| formula | theory | remark | change in threshold voltage [V] |
|---|---|---|---|
| a-SiO₂/(P,U)Ox/a-HfO₂ (P:U = 75:25 in the interlayer) | ML-DFT (r2SCAN) | a learned potential made the glass; this method failed a lab check; the HfO2 is largely crystalline | -0.533 |
| a-SiO₂/(Tl,Zr)Ox/a-HfO₂ (Tl:Zr = 50:50 in the interlayer) | ML-DFT (r2SCAN) | a learned potential made the glass; this method failed a lab check; the HfO2 is largely crystalline | -0.677 |